monoclinic La$_8$TiCr$_3$Ni$_9$Pt$_{27}$ (P2$_1$/m, No. 11) by ML-r²SCAN => small-sphere absorption in water over the 400–700 nm range 14 μm²/μm³
Sc4RhNi12 (Im-3m) by ML-r²SCAN => small-sphere absorption in water over the 400–700 nm range 12 μm²/μm³
monoclinic Hf$_6$Zr$_6$Cu$_9$SnPd$_5$Au$_3$ (P2$_1$/m, No. 11) by ML-r²SCAN => small-sphere absorption in water over the 400–700 nm range 15 μm²/μm³
monoclinic La$_6$SiAg$_2$Bi$_3$Pt$_{12}$ (Pm, No. 6) by ML-r²SCAN => small-sphere absorption in water over the 400–700 nm range 15 μm²/μm³
tetragonal Ti$_4$Co$_9$Al$_3$ (I4/mmm, No. 139) by ML-r²SCAN => small-sphere absorption in water over the 400–700 nm range 7.3 μm²/μm³
hexagonal CaMgNi (P$\bar{6}$2m, No. 189) by ML-r²SCAN => small-sphere absorption in water over the 400–700 nm range 21 μm²/μm³
tetragonal RhCr$_2$MnAl$_2$ (P4mm, No. 99) by ML-r²SCAN => small-sphere absorption in water over the 400–700 nm range 12 μm²/μm³
orthorhombic PtAg$_2$Cu$_3$ (Fddd, No. 70) by ML-r²SCAN => small-sphere absorption in water over the 400–700 nm range 22 μm²/μm³
tetragonal CaIr$_4$Al$_2$ (I4/mmm, No. 139) by ML-r²SCAN => small-sphere absorption in water over the 400–700 nm range 13 μm²/μm³
monoclinic Ti$_2$Pd$_4$Ir$_3$ (C2/m, No. 12) by ML-r²SCAN => small-sphere absorption in water over the 400–700 nm range 8.1 μm²/μm³
orthorhombic Y$_3$InGe$_{64}$O$_3$ (Cmm2, No. 35) by ML-r²SCAN => small-sphere absorption in water over the 400–700 nm range 6.2 μm²/μm³
Sr2PdSi3 (Fmmm) by ML-r²SCAN => small-sphere absorption in water over the 400–700 nm range 15 μm²/μm³
Y2ScPd3 (P-3m1) by ML-r²SCAN => small-sphere absorption in water over the 400–700 nm range 33 μm²/μm³
tetragonal Li$_3$Rh$_2$ (P4/mmm, No. 123) by ML-r²SCAN => small-sphere absorption in water over the 400–700 nm range 23 μm²/μm³
cubic YScNiPt (F$\bar{4}$3m, No. 216) by ML-r²SCAN => small-sphere absorption in water over the 400–700 nm range 26 μm²/μm³
rhombohedral AgTeSe (R3m, No. 160) by ML-r2SCAN+rVV10 => small-sphere absorption in water over the 400–700 nm range 22 μm²/μm³
tetragonal ZrNb$_{11}$ (P4/nmm, No. 129) by ML-r²SCAN => small-sphere absorption in water over the 400–700 nm range 14 μm²/μm³
monoclinic Y$_2$CuSb$_4$ (C2/m, No. 12) by ML-r2SCAN+rVV10 => small-sphere absorption in water over the 400–700 nm range 15 μm²/μm³
orthorhombic V$_3$Cr$_3$Pt$_2$ (Pmmm, No. 47) by ML-r²SCAN => small-sphere absorption in water over the 400–700 nm range 8.9 μm²/μm³
La3Mg6FeRu2 (Pmma) by ML-r²SCAN => small-sphere absorption in water over the 400–700 nm range 17 μm²/μm³
cubic IrPdCuSn (F$\bar{4}$3m, No. 216) by ML-r²SCAN => small-sphere absorption in water over the 400–700 nm range 22 μm²/μm³
tetragonal Dy$_2$O$_2$Sn (P4/mbm, No. 127) by ML-r²SCAN => small-sphere absorption in water over the 400–700 nm range 28 μm²/μm³
orthorhombic BaInAl$_2$ (Pnma, No. 62) by ML-r²SCAN => small-sphere absorption in water over the 400–700 nm range 12 μm²/μm³
hexagonal Co$_5$Ir (P$\bar{6}$2m, No. 189) by ML-r²SCAN => small-sphere absorption in water over the 400–700 nm range 8.7 μm²/μm³
tetragonal MgAgGe$_4$RuRh (I$\bar{4}$m2, No. 119) by ML-r²SCAN => small-sphere absorption in water over the 400–700 nm range 11 μm²/μm³
orthorhombic InTeS (Cmcm, No. 63) by ML-r2SCAN+rVV10 => small-sphere absorption in water over the 400–700 nm range 11 μm²/μm³
monoclinic Sc$_3$Ni$_4$Al$_7$ (C2/m, No. 12) by ML-r²SCAN => small-sphere absorption in water over the 400–700 nm range 18 μm²/μm³
YAgMgSn (Pmmm) by ML-r²SCAN => small-sphere absorption in water over the 400–700 nm range 17 μm²/μm³
NdNi2Si2 (I4/mmm, no. 139) by ML-r²SCAN => small-sphere absorption in water over the 400–700 nm range 20 μm²/μm³
tetragonal Ca$_2$Y$_5$Mn$_5$Fe$_8$ (P4/mmm, No. 123) by ML-r²SCAN => small-sphere absorption in water over the 400–700 nm range 18 μm²/μm³
Cu2Ru2Ti5 (P-1) by ML-r²SCAN => small-sphere absorption in water over the 400–700 nm range 10 μm²/μm³
Zn6InGa12Ag20Au6 (C2/m) by ML-r²SCAN => small-sphere absorption in water over the 400–700 nm range 14 μm²/μm³